Estimated by a model fitted to DFT

At the estimated r²SCAN+rVV10 level, MoB2(10-11) on a Mo2GaC(10-12) substrate shows a W_sep of 4.33 J/m².

At the estimated r²SCAN+rVV10 level, Rb2PtCl6(111) on a Pd3P2S8(0001) substrate shows a W_sep of 0.12 J/m².